According to ML-r²SCAN+rVV10, BiCa2Cd2SbO (space group I4mm) (for T = 300 K) has an isotopically pure lattice thermal conductivity of 1.73 W/(m K).